Sc4FeCo (P2_1, no. 4) by ML-DFT (r2SCAN) → bare plasma frequency ωpl 1.39 eV
VCuZn2 (P4/mmm) by ML-DFT (r2SCAN) → bare plasma frequency ωpl 4.21 eV